Estimated by a model fitted to DFT

Within ML-HSE06, interstitial Mn next to interstitial O in polar orthorhombic HfO2 (Pca21) (remark: shallow levels aren't counted) is found to have a ε(-1/-2) above the valence band maximum of 4.09 eV.
One Br atom in place of a host O atom as a nearest neighbour of an extra K atom between lattice sites in θ-Al2O3 was studied in surrogate HSE06 (remark: shallow levels aren't counted), where its ε(+2/0) referenced to the valence band edge equals 5.42 eV.
Tin replacing a carbon atom paired with a Ni_i interstitial in 3C-SiC was studied in ML-predicted HSE06 (remark: shallow levels aren't counted), where its energy of the +2/+1 transition above the valence band top equals 0.58 eV.